The following values are all machine-learning estimates of the named functional's results, rather than calculations or measurements. Some random noise has been added.

Within estimated DFT-r2SCAN, the relaxed film-substrate work of separation for the Pb(001)/WSi2(110) interface after the addition of 9.2 atoms/nm² of fluorine (remark: not checked against measurements) comes to about 0.5 J/m^2.
With the estimated DFT-HSE06 functional, the association energy for neutral pair from neutral constituents (energy released on pairing) for interstitial Fe neighboring a substitutional Sn dopant in elemental silicon-I works out to about 0.6 eV.
In the estimated DFT-HSE06 description of a vacancy–strontium defect pair (VMg–SrMg) in rock-salt magnesium oxide, the E_bind for neutral defects (positive = bound) is about 0.3 eV.
Estimated DFT-r2SCAN | a single tin atom replacing Si at the plane of contact between Zr5Si3 and Si(111) (remark: an idealized interface) | best-site segregation energy (interface minus semiconductor interior) | 0.0 eV
Our estimated r²SCAN+rVV10 estimate of the impurity-modified work of separation for the Ru(0001)/TaB(111) stack with boron at a dose of 9.8e14 cm^-2 between the layers (remark: this method has passed no lab check, and failed one on pairs that react) is 4.9 J/m^2.
The predicted work of adhesion (energy per area to part the interface into relaxed surfaces, leaving the impurity where the energy is lower) for Cu(111) on N-terminated tungsten carbide-structured TaN(0001) with chlorine at 3.8 atoms per nm² between them (remark: this method has passed no lab check, and failed one on pairs that react), using estimated r²SCAN+rVV10, is 0.66 J/m^2.
The estimated DFT-HSE06 data give the complex binding energy (neutral defects, energy cost of separating the pair) for Y on Ge's site next to Zn on Si's site in zinc-blende SiGe (F-43m, an ordered alloy) as about 1.33 eV.
Within the estimated DFT-HSE06 approximation, the binding energy (positive if they attract) (between neutral defects) for the Zn_i–Al_i complex in tungstenite (WS2) (P6_3/mmc) takes the value 0.7 eV.
